Surrogate-model predictions

We ran ML-r2SCAN on interstitially diffusing Mn with charge +2 in SiGe (ordered zinc-blende) and found that its migration enthalpy is 0.73 eV.
We ran estimated HSE06 on Al atom at an interstitial site in charge state +1 in ZrO2 (monoclinic) and found that its rate-limiting migration barrier is 2.52 eV.
We ran surrogate r2SCAN on Zn on the Si site paired with a Si vacancy in NiSi2 (fluorite-type) and found that its energy barrier for diffusion (excluding formation) is 1.83 eV.
When the Ta interstitial in charge state -1 in Si (diamond-cubic) is calculated with ML-r2SCAN, the migration barrier is 2.32 eV.
When Zr migration by the interstitial mechanism in ZnS (F-43m) (zinc-blende, charge +2) is calculated with ML-estimated r2SCAN, the migration barrier is 1.35 eV.
When diffusing Bi interstitials, q = -1 in zinc-blende CdTe is calculated with estimated r2SCAN, the activation energy for migration is 0.83 eV.
When diffusing Br interstitials, q = +1 in orthorhombic YF3 is calculated with estimated HSE06, the migration barrier is 1.01 eV.
When the Al_N–V_N complex in rock-salt ZrN is calculated with ML-estimated r2SCAN, the long-range migration barrier is 4.24 eV.
We ran ML-estimated r2SCAN on Re on the Si site paired with a Si vacancy, q = +2 in SiC (3C) and found that its migration energy is 5.33 eV.
We ran ML-predicted r2SCAN on the S_Ir–V_Ir complex in fcc Ir and found that its migration barrier is 1.7 eV.
When the +2 state of the interstitial Ba atom in rhombohedral LiTaO3 is calculated with ML-r2SCAN, the migration enthalpy is 2.23 eV.
When Te hopping via vacancies in Mo (Im-3m) (bcc, on Mo's site, paired with a vacancy of Mo) is calculated with surrogate r2SCAN, the kinetic barrier to long-range diffusion is 1.79 eV.
We ran ML-predicted HSE06 on interstitial Zr diffusion in La2O3 (P-3m1) (hexagonal, charge +4) and found that its activation energy for migration is 1.68 eV.
When migration of interstitial Mo in ZnO (P63mc) (wurtzite, charge +3) is calculated with ML-estimated HSE06, the migration barrier is 1.29 eV.
When diffusing Sb interstitials carrying total charge +1 in Al2O3 (R-3c) (corundum) is calculated with ML-r2SCAN, the migration barrier is 2.12 eV.
We ran ML-HSE06 on C on interstitial sites carrying total charge +2 in Ge (diamond-cubic) and found that its migration barrier is 0.74 eV.